Mn2AlHf2 [Cmmm] by ML-DFT-r2SCAN → bulk modulus B 96 GPa
Cu2HgGeSeS3 [Cm] by ML-DFT-r2SCAN → bulk modulus B 73 GPa
BaFe3(BiO3)4 [R32] by ML-r²SCAN+U → bulk modulus B 96 GPa
TiPd2Pb [Fm-3m] by ML-DFT-r2SCAN → bulk modulus B 146 GPa